Properties predicted by machine learning for real and hypothetical materials (not simulated directly)

According to ML-HSE06 on a learned potential's paths, In hopping between interstitial positions in SnIn₂MgAs₄ (space group I4̄2m, no. 121) (ion charge: 3, path: the easiest) has a migration energy of 0.9 eV.
At the ML-r²SCAN level, Ta₃TeI₃F₄ (space group P3m1, no. 156) shows an electronic part of the relative permittivity at the r²SCAN level of 5.9.
At the ML-r²SCAN level, Cu₆Ti₂B (111) (space group Fm3̄m, no. 225) shows a vacuum work function of 4.6 eV.
According to ML-r2SCAN+rVV10 with HSE06 band edges, Au(001) on SrHfO3(001) (orthorhombic perovskite structure) has a barrier height Φ_Bn of 2.8 eV.
At the ML-r2SCAN+rVV10 level, the V_{Se}× defect in MgSi₂Se₅ (space group Pmma, no. 51) (Se-rich) shows a formation enthalpy of 1.7 eV.
According to ML-HSE06, C13H7F6N5 (space group C2/c) has a high-frequency dielectric constant of 2.7.
According to ML-r2SCAN, quasi-harmonic to first order, Fe3Si (space group I4/mmm) has a direction-averaged linear expansion coefficient α_L(300 K) computed with the r2SCAN functional of 12 10⁻⁶/K.
According to an ML model of a dielectric-dependent hybrid + spin-orbit coupling, the KₓNa₁₋ₓTaO₃ (x = 0.5)/BaₓSr₁₋ₓTiO₃ (x = 0.5) interface on a (001) LaGaO₃ substrate (remark: this method failed a lab check) has a band offset CBM(Ba₀.₅Sr₀.₅TiO₃) − CBM(K₀.₅Na₀.₅TaO₃) of -0.2 eV.
According to ML-r2SCAN+U, WTeO6 (space group Pm) has a predicted band gap E_g of 2.3 eV.
At the ML-GGA-PBEsol level, NiMo₄Si (space group P4/mcc, no. 124) shows a ρ(300 K) of 61 micro-ohm cm.
According to ML-HSE06 + spin-orbit coupling, the AlP/Al₀.₅₆₂₅Ga₀.₄₃₇₅As₀.₀₆₂₅P₀.₉₃₇₅ interface on a (001) AlP₀.₈₁₂₅Sb₀.₁₈₇₅ substrate (remark: this method failed a lab check) has a band offset CBM(Al₀.₅₆₂₅Ga₀.₄₃₇₅As₀.₀₆₂₅P₀.₉₃₇₅) − CBM(AlP) of 0.2 eV.
According to ML-r2SCAN+rVV10, single-layer HfSe₂ in contact with PtTe₂ has an unrelaxed work of separation W_sep of 0.3 J/m^2.
At the ML-r2SCAN+U level, ZnV₂MgO₇ (space group Cm, no. 8) shows a modulus of rigidity (G) of 34 GPa.
According to ML-HSE06 + spin-orbit coupling, the InₓGa₁₋ₓAs (x = 0.6875)/Al₀.₀₆₂₅Ga₀.₉₃₇₅As₀.₇₅Sb₀.₂₅ interface on a (001) In₀.₁₂₅Ga₀.₈₇₅As substrate (remark: this method failed a lab check) has a band offset VBM(In₀.₆₈₇₅Ga₀.₃₁₂₅As) − VBM(Al₀.₀₆₂₅Ga₀.₉₃₇₅As₀.₇₅Sb₀.₂₅) of -0.1 eV.
According to ML-r2SCAN+rVV10, a-(Ta₂O₅)₀.₅₈₉(Bi₂O₃)₀.₁₉₆(SiO₂)₀.₂₁₄ (remark: a learned potential made the glass) has a mass density ρ_m of 7.3 g/cm^3.
At the ML-r²SCAN level, Ga₅SnEr₃ (space group P6̄2m, no. 189) shows a bulk modulus B of 79 GPa.
According to ML-r2SCAN with HSE06 band edges, the Li_{Mg} defect in Ni₂MgO₃ (space group Imm2, no. 44) (remark: further charges may be stable) has a (+/0) level relative to the valence band maximum of 0.5 eV.
At the ML-r2SCAN+rVV10 level, PdTa₂Se₅ (space group Cmcm, no. 63) shows a predicted band gap E_g of 0.0 eV.
According to ML-r2SCAN+rVV10 with HSE06 band edges, CaSnF₆(011̄2) with an Au(100) overlayer (remark: this method failed a lab check) has a barrier height Φ_Bn of 1.5 eV.
At the ML-r2SCAN+rVV10 level, single-layer PdSe₂ in contact with NbN(100) shows an unrelaxed work of separation W_sep of 2.6 J/m^2.
According to ML-r²SCAN, NaY2OF5 (space group P3m1) has an electronic part of the relative permittivity at the r²SCAN level of 2.5.
According to an ML model of a learned potential, a-La₀.₆₁Si₀.₂₈Al₀.₁₁O₁.₁₉₃N₀.₂₉₈ has a ρ_mass of 5.2 g/cm^3.
According to ML-r2SCAN+U+rVV10, FeI₃ (space group P312, no. 149) (at T = 300 K) has an isotopically pure κ_ph of 1.1 W/m-K.
At the ML-r²SCAN level, Ti with Ca in solid solution (900 K) shows a grain boundary segregation free energy of -0.3 eV.
According to ML-r2SCAN+U, Fe₇Ca₃SrNa₄O₁₉ (space group P1, no. 1) has a formation energy of -2.0 eV per atom.
At the ML-r2SCAN with HSE06 band edges level, Pd₂Ga/Ge(111) (remark: this method failed a lab check) shows a barrier height Φ_Bn of 0.6 eV.
According to ML-r2SCAN+D4, AgTaTe₄ (010) (space group P1, no. 1) has a γ_surf of 0.2 J/m^2.
At the ML-r2SCAN+rVV10 with HSE06 band edges level, a TiS₃(001)/AgGaS₂(101) heterostructure shows a band offset VBM(TiS₃) − VBM(AgGaS₂) of 0.0 eV.
At the ML-r2SCAN+rVV10 level, Mg₂TeSe (110) (space group Pna2₁, no. 33) shows a γ_surf of 0.5 J/m^2.
According to ML-RPBE, AlMg₃Ba (100) (space group P2₁/m, no. 11) has an E_ads(H) from RPBE of -0.4 eV.
According to ML-r2SCAN on a learned potential's paths, Pd vacancy migration in Au₂Pd₉Co (space group P4/mmm, no. 123) (path: the easiest) has a migration energy of 1.0 eV.
At the ML model of a dielectric-dependent hybrid + spin-orbit coupling level, the PbZrₓSn₁₋ₓO₃ (x = 0.25)/KNbO₃ interface on a (001) Ba₀.₅Pb₀.₅TiO₃ substrate (remark: this method failed a lab check) shows a band offset VBM(PbZr₀.₂₅Sn₀.₇₅O₃) − VBM(KNbO₃) of 0.5 eV.